Machine-learning estimates, not calculations

crystal & theory & remark & work of separation W$_{sep}$ [J/m^2] \\
\hline
SiO$_2$(100) (I$\bar{4}$2d)/rhombohedral ZnCO$_3$(10$\bar{1}$4) & surrogate r2SCAN+rVV10 & - & 1.5 \\
monoclinic La$_2$Si$_2$O$_7$(011)/cubic Si(100) & surrogate r2SCAN+rVV10 & - & 1 \\
RuAl(110) on Ta2C(01−12) (anti-CdI2 structure) & surrogate r2SCAN+rVV10 & this method has passed no lab check, and failed one on pairs that react & 4 \\
cubic Al(110)/orthorhombic CoAsS(010) & surrogate r2SCAN+rVV10 & this method failed a lab check: work of separation & 1.6 \\
cubic ScNi$_2$(110)/hexagonal CdSe(11$\bar{2}$0) & surrogate r2SCAN+rVV10 & this method failed a lab check: work of separation & 2 \\
trigonal Co$_2$AlSi$_2$(0001)/cubic CdTe(100) & surrogate r2SCAN+rVV10 & this method failed a lab check: work of separation & 0.6 \\
tetragonal FePt(100)/trigonal MgI$_2$(0001) & surrogate r2SCAN+rVV10 & this method failed a lab check: work of separation & 0.5 \\
tetragonal NbTe$_4$(110)/cubic Pd(111) & surrogate r2SCAN+rVV10 & - & 1.7 \\